Machine-learning estimates for real and hypothetical materials

crystal; theory; remark; work of separation [J/m²]
P42/mnm Ti2N(110) on P-4m2 HgCdTe2(100) [zincblende (110)]; ML-r2SCAN+rVV10; this method failed a lab check; 2.77
film of cubic TbMg (100) on rhombohedral AlF3 (0001); ML-r2SCAN+rVV10; this method failed a lab check; 1.82
film of cubic Pd (100) on orthorhombic Pt2Ge3 (100); ML-r2SCAN+rVV10; this method failed a lab check; 3.69
film of hexagonal Ti2AlN (0001) on rhombohedral Sr3V2O8 (0001); ML-r2SCAN+rVV10; this method failed a lab check; 1.50
film of rhombohedral KPrO2 (0001) on cubic Co2MnAl (110); ML-r2SCAN+rVV10; this method failed a lab check; 0.40
film of cubic YZn (110) on tetragonal Ca4As2O (001); ML-r2SCAN+rVV10; this method failed a lab check; 1.04
film of orthorhombic TaNi3 (001) on cubic ThRh3 (111); ML-r2SCAN+rVV10; this method failed a lab check; 4.22
film of cubic GeTe (110) on cubic LaN (100), fit 2; ML-r2SCAN+rVV10; this method failed a lab check; 0.96